Surrogate-model predictions

| formula | theory | remark | W_sep [J m-2] |
|---|---|---|---|
| RhSi(111) (P213) grown on Sr2Ru3O10(100) (C2/m) | ML-estimated r2SCAN+rVV10 | - | 2.01 |
| CuI(110) (F-43m) grown on SrSnO3(001) (Pnma) | ML-estimated r2SCAN+rVV10 | - | 0.9 |
| In(001) (I4/mmm) grown on PrN(100) (Fm-3m) | ML-estimated r2SCAN+rVV10 | this method failed a lab check: work of separation | 0.84 |
| Fm-3m BaF2(111) on P-3m1 SnS2(0001) | ML-estimated r2SCAN+rVV10 | - | 0.24 |
| MgAu(111) (Pm-3m) grown on AuZn(110) (Pm-3m) | ML-estimated r2SCAN+rVV10 | - | 2 |
| Nb3B2(100) (P4/mbm) grown on Ba5Sb4(100) (Cmce) | ML-estimated r2SCAN+rVV10 | this method failed a lab check: work of separation | 2.04 |
| NdZn(110) (Pm-3m) grown on Ru(0001) (P63/mmc) | ML-estimated r2SCAN+rVV10 | - | 3.53 |
| MoP(0001) (P-6m2) grown on Ti2InN(0001) (P63/mmc) | ML-estimated r2SCAN+rVV10 | - | 5.18 |
| ScNi2(111) (Fd-3m) grown on Na2HgO2(110) (I4/mmm) | ML-estimated r2SCAN+rVV10 | this method failed a lab check: work of separation | 3.03 |
| Pt2Ge3(100) (Pnma) grown on MgPd(100) (Pm-3m) | ML-estimated r2SCAN+rVV10 | - | 3.04 |
| Ti2GaN(0001) (P63/mmc) grown on LaMg3(111) (Fm-3m) | ML-estimated r2SCAN+rVV10 | - | 2.83 |
| TiSe2(0001) (P-3m1) grown on Mo2C(101) (Pbcn) | ML-estimated r2SCAN+rVV10 | - | 2.07 |